Approximate values from a learned model for possibly hypothetical materials (not calculations).

We ran ML-r2SCAN+rVV10 on AuCuLi2Sb4Te8 (P-1, No. 2) and found that its electron band mass is 0.29 m0.
When CsK2O5Pu (P1, No. 1) is calculated with ML-r²SCAN, the electron band mass is 13.7 m0.
When At2I (C2, No. 5) is calculated with ML-r2SCAN+rVV10, the electron band mass is 0.81 m0.
We ran ML-r2SCAN+rVV10 on Al6Cs12S5Se10 (P-1, No. 2) and found that its electron band mass is 0.44 m0.
When F9Ga4Na3 (C2/m, No. 12) is calculated with ML-r²SCAN, the electron band mass is 0.86 m0.
When NaSr5Ca2MnMo7O32 (P-4) is calculated with ML-r2SCAN+rVV10, the electron band mass is 13.8 m0.
We ran ML-r²SCAN on CuMg3O6Pd2 (Immm, No. 71) and found that its electron band mass is 2.18 m0.
We ran ML-r²SCAN on Ag8Ga7BSe8S8 (P1) and found that its electron band mass is 0.173 m0.
When Gd2O5Zr (C2/c, No. 15) is calculated with ML-r2SCAN+U, the electron band mass is 1.53 m0.
When MnO5Zn4 (R3m, No. 160) is calculated with ML-r2SCAN+U, the electron band mass is 0.222 m0.
When C11H11ClO2 (P-1) is calculated with ML-r2SCAN+rVV10, the electron band mass is 6.7 m0.
When Br8K2Pb3 (C2/m, No. 12) is calculated with ML-r2SCAN+rVV10, the electron band mass is 0.66 m0.
We ran ML-r2SCAN+U on Ge3Li4O8 (Cm, No. 8) and found that its electron band mass is 0.49 m0.
We ran ML-r2SCAN+rVV10 on Ga2SnI8 (C2/m) and found that its electron band mass is 0.76 m0.
When CrSbI6 (C2) is calculated with ML-r2SCAN+U, the electron band mass is 2.9 m0.
We ran ML-r2SCAN+rVV10 on KPuRbS2Se (P21/m, No. 11) and found that its electron band mass is 8.1 m0.
When Pr4Ti2V2O15 (Pnma) is calculated with ML-r2SCAN+rVV10, the electron band mass is 5.6 m0.
When Ag2CdF4 (Cmmm, No. 65) is calculated with ML-r²SCAN, the electron band mass is 0.44 m0.
We ran ML-r2SCAN+rVV10 on P4SiSr4 (P-43n, No. 218) and found that its electron band mass is 1.15 m0.
When C6H3O2NCl2 (P-1) is calculated with ML-r2SCAN+rVV10, the electron band mass is 5.5 m0.
When Hf7O16Si (P1, No. 1) is calculated with ML-r²SCAN, the electron band mass is 4.2 m0.
We ran ML-r²SCAN on As2Ca10S7 (C2/m, No. 12) and found that its electron band mass is 0.48 m0.
When SeTe3Zn4 (I-42m, No. 121) is calculated with ML-r²SCAN, the electron band mass is 0.123 m0.
When Rb2Cs2OAt2 (I4/mmm) is calculated with ML-r2SCAN+rVV10, the electron band mass is 0.32 m0.